* cubic SrO(100) with a tetragonal TaP(001) overlayer, coincidence cell 2: ML-r²SCAN+rVV10 with HSE06 band edges (remark: this method failed a lab check) Schottky barrier height for electrons 0.55 eV
* Mg7Hg8TcLa8S8 (R3m, no. 160): ML-HSE06 predicted bandgap 0.00 eV
* Cd2MoO4(SeO3) (P21, no. 4), (10-1)-oriented surface: ML-r²SCAN ionization potential (IP) 7.21 eV
* Cu2MgSe3 (Cc), neutral Se vacancy, Se-rich: ML-r²SCAN+rVV10 formation enthalpy 1.64 eV
* tantalum (Im-3m, no. 229), dilute Si impurity: ML-r²SCAN solution energy relative to the elemental solute -0.68 eV
* amorphous Si52Hf25P23 oxide: ML-r²SCAN+rVV10 (remark: a learned potential made the glass) E_form -2.99 eV atom⁻¹
* amorphous Ga14Ge7Se79: an ML model of a learned potential density ρ 4.25 g/cm3
* MnCoLu (I4mm): ML-r²SCAN, from the Fermi surface ⟨ħω_p⟩ 3.81 eV
* Bi5ZnMn4 (P4/mmm): ML-r²SCAN shear modulus 17.4 GPa
* melt-quenched amorphous Ga0.87Ta0.13Ox: ML-r²SCAN (remark: a learned potential made the glass) E_form -2.37 eV atom⁻¹
* PdSnS2 (Pmmm, no. 47): ML-r²SCAN shear modulus 21.2 GPa
* W3Si2S4 (Cmcm, no. 63), neutral sulfur-site vacancy (V_S), sulfur-rich environment: ML-HSE06+D3 formation enthalpy 3.56 eV
* melt-quenched amorphous Te0.72Si0.18Ge0.1: ML-r²SCAN+D3 (remark: a learned potential made the glass) E_form 0.05 eV atom⁻¹
* Ga0.8125Al0.1875As/GaP0.3125As0.6875 heterojunction on a (001) GaAs0.4375P0.5625 substrate: ML-HSE06 + SOC (remark: this method failed a lab check) valence band discontinuity ΔEv (positive if higher in Al0.1875Ga0.8125As) 0.08 eV
* Lu3TeS2 (Immm, no. 71), (211)-oriented surface: an ML model of the study of adsorption in HSE06+D4 (starting from r²SCAN's structures) adsorption energy ΔE_H calculated with HSE06+D4 -0.52 eV
* β-Ga2O3(001) with a ScNi2 overlayer: ML-r²SCAN interfacial energy σ -2.00 J/m2
* Cs3CeAc3O8 (R-3m, no. 166): ML-r²SCAN effective mass of holes 1.96 m_0
* Tm2ZnTe (P3m1, no. 156): ML-r²SCAN+rVV10 formation energy from the elements -0.89 eV atom⁻¹
* Fe(110) on top of WSi2(110) (molybdenum disilicide type): ML-r²SCAN+rVV10 (remark: this method failed a lab check) work of separation (WoS) 4.59 J/m2
* amorphous Ta78Ba14Si8 oxide: ML-r²SCAN with HSE06's shift (remark: a learned potential made the glass; this method failed a lab check) predicted optical band gap (Tauc) 4.75 eV
* InAs(001) with a V3Pt overlayer: ML-r²SCAN interfacial energy σ 0.96 J/m2
* Ge2P2Se3S3 (P-1): ML-HSE06 predicted bandgap 2.33 eV
* amorphous HfO2 with a Sb3Ir metal gate: ML-r²SCAN (remark: a learned potential made the glass) ideal work of separation with unrelaxed surfaces 0.29 J/m2
* Ba2SnO2Se2 (I4/mmm, no. 139): ML-r²SCAN shear modulus 34.2 GPa